Please note that all values here are machine-learned estimates of the indicated method's results, not actual calculations or measurements. Some random noise has been added.

In ML-r2SCAN+rVV10, the relaxed work of separation associated with Al₃Sc(111) on Ta₂C(0001) (anti-CdI2 structure) with 1.1e15 nitrogen atoms per square centimetre trapped beneath the film (remark: this method has passed no lab check, and failed one on pairs that react) is 2.7 J/m2.
The value we adopt for the ML-r2SCAN meta-GGA interfacial work of separation of a layer of Mg(0001) on a substrate of B-terminated MgB₂(0001) (aluminium diboride structure) with 1.8e14 hydrogen atoms per square centimetre sandwiched between them (remark: not checked against measurements) is about 3.57 J/m2.
In the ML-r2SCAN meta-GGA description of Pt(001)/Pd-terminated PdCoO₂(0001) (delafossite structure) with 13.4 boron atoms per square nanometre between film and substrate (remark: not checked against measurements), the interfacial work of separation (both surfaces relaxed, impurity retained by the one that binds it more strongly) is 3.65 J/m2.
Property: relaxed film-substrate work of separation; system: an interface holding fluorine at an areal density of 8.9 nm^-2 between Ni(001) and Mg-terminated KMgF₃(001) (cubic perovskite structure) (remark: not checked against measurements); ML-r2SCAN meta-GGA value: about 0.2 J/m2.
Here the relaxed separation work for an interface holding oxygen at a coverage of 0.80 ML between Sn(100) and C-terminated WC(0001) (tungsten carbide structure) (remark: this method has passed no lab check, and failed one on pairs that react) is given by ML-r2SCAN+rVV10 as 1.50 J/m2.
Checked the ML-HSE06 hybrid DFT Eb (positive = bound) for neutral pair from neutral constituents for Zr at an interstitial site paired with Y on a lattice site in Ge and got about 2.2 eV.
Applied to tungsten-site manganese neighboring sulfur-site oxygen (Mn_{W}–O_{S}) in 2H-tungsten disulfide, ML-HSE06 hybrid DFT gives the association energy for neutral pair from neutral constituents (positive means attraction) as 0.3 eV.
ML-HSE06 hybrid DFT predicts the interstitial binding energy (relative to the existing neutral cluster and a distant neutral interstitial, positive if bound) for a single sulfur interstitial held at a single MgV defect in diamond cubic Si (Fd-3m) to be 4.5 eV.
Question: For Al(001) deposited over 6.3 fluorine atoms per square nanometre on MgO(001) (rock salt structure) (remark: not checked against measurements), what is the relaxed work of separation (cost per unit area of detaching the film, with the impurity on the more favourable face) in ML-r2SCAN meta-GGA? Answer: 0.61 J/m2.
The ML-HSE06 hybrid DFT data give the binding energy (neutral pair from neutral constituents, isolated defects minus complex) for the iron–tungsten complex (Fe$_{i}$–W$_{i}$) in theta-Al$_{2}$O$_{3}$ as 2.5 eV.
Evaluating the binding energy (positive if they attract) (between neutral defects) for the complex formed by an interstitial Cu atom and Al substituting for Si ($\mathrm{Cu_{i}}$–$\mathrm{Al_{Si}}$) in zinc-blende SiGe (ordered alloy structure) with ML-HSE06 hybrid DFT gives 1.5 eV.
If you need the binding energy of the complex (positive means attraction) for neutral defects for Re on Hf's site next to interstitial vanadium in HfO2 (Pca21), ML-HSE06 hybrid DFT gives about 5.88 eV.
Note that the ML-HSE06 hybrid DFT Eb (> 0 is attractive) for neutral defects for the W_i–Ta_i center in diamond-cubic germanium (#227) is 1.1 eV.
We report the ML-r2SCAN+rVV10 film-substrate work of separation (including relaxation, with the impurity remaining on the surface where it is more stable) for Nb(110) on Ti-terminated Ti₂AlN(0001) (211 MAX structure) with fluorine at an areal density of 2.6 nm^-2 trapped beneath the film (remark: this method has passed no lab check, and failed one on pairs that react) as about 3.4 J/m2.
In ML-r2SCAN meta-GGA, the solute segregation energy (energy with the dopant at its preferred interface site less that with it in the semiconductor) associated with nitrogen substituting for Si at the SiGe(001) face beneath a layer of Be (hcp) (remark: an idealized interface) is -2.5 eV.
If you need the total complex binding energy (summed formation energies of the neutral constituents minus that of the neutral cluster) for a vacancy with one Bi and one Te on neighbouring lattice sites in Si, ML-HSE06 hybrid DFT gives 5.00 eV.
